Learned estimates of DFT results for known or invented materials (not simulated directly).

## Ge2BiAsS7 in I-4
ML-HSE06 results
estimated bandgap energy: 2.40 eV